the TiAl (101)/quartz-structured SiO2 (0001) interface was studied in ML-r²SCAN+rVV10 with HSE06 band edges, where its electron barrier height equals 2.3 eV.

Within ML-r²SCAN+rVV10 with HSE06 band edges, Ir(001) on KBr(001) (rock salt structure) is found to have an electron barrier height of 2.6 eV.

Within ML-r²SCAN+rVV10 with HSE06 band edges, the Cr (110)/BeO (10−10) interface is found to have an electron barrier height of 5.0 eV.

the Cu3Au (111)/BaO-ended BaZrO3 (001) interface was studied in ML-r²SCAN+rVV10 with HSE06 band edges, where its electron barrier height equals 2.1 eV.

Within ML-r²SCAN+rVV10 with HSE06 band edges, the Ir (001)/MgF2 (110) interface is found to have an electron barrier height of 3.6 eV.

Within ML-r²SCAN+rVV10 with HSE06 band edges, the La (111)/β-gallia-structured Ga2O3 (010) interface is found to have an electron barrier height of 0.4 eV.

the Li (110)/Sr-ended SrSnO3 (010) interface was studied in ML-r²SCAN+rVV10 with HSE06 band edges, where its electron barrier height equals -0.1 eV.

the Ca (001)/Na2O (110) interface was studied in ML-r²SCAN+rVV10 with HSE06 band edges, where its electron barrier height equals 0.0 eV.